Learned estimates of DFT results for real and hypothetical materials:

With ML-HSE06, we obtain for substitutional F on the O site in orthorhombic Li₂PdO₂ in Immm, orthorhombic (remark: further charges may be stable) a (0/-) level relative to the valence band maximum of 2.4 eV.